Machine-learning estimates, not calculations

Calculations on Pnnm OsSb2(101) on Fm-3m GeTe(100) with ML-estimated r²SCAN+rVV10 yield an ideal work of separation (W_sep) of 1.3 J/m^2.
Calculations on P-31m Ta2N(11-2-1) grown on I4/mmm NbGa3(101) with ML-estimated r²SCAN+rVV10 yield an ideal work of separation (W_sep) of 3.7 J/m^2.
With ML-estimated r²SCAN+rVV10, we obtain for P-62m TaN(11-20) on P42/mnm FeF2(101) (remark: this method failed a lab check: work of separation) an ideal work of separation (W_sep) of 1.6 J/m^2.
With ML-estimated r²SCAN+rVV10, we obtain for the β-YF3-structured YF3(001)/Cu3Au(111) interface (remark: this method failed a lab check: a work of adhesion's change between two substrates) a separation work of 0.6 J/m^2.
With ML-estimated r²SCAN+rVV10, we obtain for Fm-3m Pb(100) grown on Fm-3m VN(100) an ideal work of separation (W_sep) of 0.8 J/m^2.
Calculations on F-43m BeSe(110) on P-31m BaSb2O6(10-12) with ML-estimated r²SCAN+rVV10 yield an ideal work of separation (W_sep) of 1 J/m^2.
With ML-estimated r²SCAN+rVV10, we obtain for I41/amd Mo2N(001) grown on Pm-3m TiRu(110) an ideal work of separation (W_sep) of 4.1 J/m^2.
With ML-estimated r²SCAN+rVV10, we obtain for Fd-3m SrPd2(111) on Pnma LaGaO3(110) (remark: this method failed a lab check: work of separation) an ideal work of separation (W_sep) of 1.7 J/m^2.